Estimated by a model fitted to DFT

{"compound": "Fe(110)/ilmenite-type CaSnO3(01-12)", "method": "ML-estimated r2SCAN+rVV10", "remark": "this method failed a lab check: work of separation", "work per unit area to separate the interface into two free surfaces [J/m^2]": 1.83}